As4Sn3Si [Pm, no. 6]
functional: ML-r2SCAN
absorption of a small sphere in water (700 to 1350 nm): 2.8 μm²/μm³

TaGa2NiSbRh [Pbcm]
functional: ML-r2SCAN
absorption of a small sphere in water (700 to 1350 nm): 4.7 μm²/μm³

Sr4Mg6Co6Cu3Au3 [P4/m, no. 83]
functional: ML-r2SCAN
absorption of a small sphere in water (700 to 1350 nm): 5.2 μm²/μm³

BaNi2Ga2 [P21/c, no. 14]
functional: ML-r2SCAN
absorption of a small sphere in water (700 to 1350 nm): 6.0 μm²/μm³

BaLaO3 [R-3c, no. 167]
functional: ML-r2SCAN
absorption of a small sphere in water (700 to 1350 nm): 22 μm²/μm³

Na2Sn2HgTe4S [P4/mmm]
functional: ML-r2SCAN+rVV10
absorption of a small sphere in water (700 to 1350 nm): 6.0 μm²/μm³

Eu5Nb5O17 [Pnnm, no. 58]
functional: ML-r2SCAN
absorption of a small sphere in water (700 to 1350 nm): 9 μm²/μm³

ScGa9Sn2 [P4/mmm, no. 123]
functional: ML-r2SCAN
absorption of a small sphere in water (700 to 1350 nm): 1.3 μm²/μm³

CaMnRu [Imma, no. 74]
functional: ML-r2SCAN
absorption of a small sphere in water (700 to 1350 nm): 4.6 μm²/μm³

LaPt2 [P-3m1, no. 164]
functional: ML-r2SCAN
absorption of a small sphere in water (700 to 1350 nm): 4.9 μm²/μm³

W4Rh5Zn [Pmmm]
functional: ML-r2SCAN
absorption of a small sphere in water (700 to 1350 nm): 3.7 μm²/μm³

HoCaIn [P-62m, no. 189]
functional: ML-r2SCAN
absorption of a small sphere in water (700 to 1350 nm): 4.1 μm²/μm³

VCr4Ga [Pmm2, no. 25]
functional: ML-r2SCAN
absorption of a small sphere in water (700 to 1350 nm): 3.8 μm²/μm³

Ca3Ba5 [P4/mmm, no. 123]
functional: ML-r2SCAN
absorption of a small sphere in water (700 to 1350 nm): 8.1 μm²/μm³

V4NbAl4 [I4/mmm]
functional: ML-r2SCAN
absorption of a small sphere in water (700 to 1350 nm): 3.9 μm²/μm³

BaAgPd [Cmcm, no. 63]
functional: ML-r2SCAN+rVV10
absorption of a small sphere in water (700 to 1350 nm): 8.5 μm²/μm³

Sc3GeB6 [R3m, no. 160]
functional: ML-r2SCAN
absorption of a small sphere in water (700 to 1350 nm): 6.9 μm²/μm³

Ho6NbB4C7 [Pmm2]
functional: ML-r2SCAN
absorption of a small sphere in water (700 to 1350 nm): 8.5 μm²/μm³

Sr2Pt2Sc [Immm]
functional: ML-r2SCAN
absorption of a small sphere in water (700 to 1350 nm): 7.2 μm²/μm³

Ca2TiTaN4 [P2/m, no. 10]
functional: ML-r2SCAN
absorption of a small sphere in water (700 to 1350 nm): 20 μm²/μm³

NdPd2As2 [I4/mmm]
functional: ML-r2SCAN
absorption of a small sphere in water (700 to 1350 nm): 6.3 μm²/μm³

InIrO4 [I41md, no. 109]
functional: ML-r2SCAN
absorption of a small sphere in water (700 to 1350 nm): 10 μm²/μm³

Ca2Ni2In [P4/mbm, no. 127]
functional: ML-r2SCAN
absorption of a small sphere in water (700 to 1350 nm): 5.6 μm²/μm³

HfAlGa [P-6m2, no. 187]
functional: ML-r2SCAN
absorption of a small sphere in water (700 to 1350 nm): 4.4 μm²/μm³